Estimates, from a fitted model

# ML-estimated polycrystalline bulk modulus [GPa]; ML-estimated formation energy [eV/atom]; ML-estimated melting point [kelvin]; ML-estimated Debye temperature [K]; ML-estimated highest optical mode frequency [cm-1]
Na2Mn3FeO10, 80, -1.84, 1253, 454, 743
Hf3GeC2, 200, -1.00, 2913, 445, 626
MoCu2O4, 69, -1.35, 1082, 270, 880
TeIr3, 150, 0.14, 1750, 229, 236
Pr2Pt2O5, 170, -2.33, 1996, 340, 605
HgO0.95S0.05, 47, -0.53, 856, 145, 622
Ba2Ta2MoF20, 26, -3.35, 657, 228, 795
CuEu(FeAs)4, 78, -0.42, 1337, 273, 298
Ta2.55P0.45Bi4O14, 90, -2.18, 1432, 305, 989
LiF0.96H0.04, 67, -3.14, 1055, 699, 436
Rb2C6PtN6, 13, 0.02, 429, 140, 2312
GeO3S, 23, -1.43, 663, 289, 981
Dy3Si3AuO12, 150, -3.18, 1787, 437, 1001
Mn3Nb2O8, 150, -2.54, 1733, 462, 793
Ba1.9Sr0.1FeGe2O7, 80, -2.44, 1644, 344, 848
Dy2Ba2O5, 100, -3.47, 2233, 321, 614
cubic Si3Cd3Ir2O12 [#230], 180, -2.02, 1667, 415, 941
Pt3C, 240, 0.12, 1492, 226, 612
yttrium pentaphosphide, 65, -0.64, 1328, 410, 503
Ni3Te4, 67, -0.25, 1118, 236, 232
La6TiPt6O23, 160, -2.27, 1896, 356, 717
RbGaH4, 10, -0.23, 467, 195, 1821
Mo4O5, 170, -1.71, 1631, 414, 660
CaCr2S4, 80, -1.31, 1676, 363, 382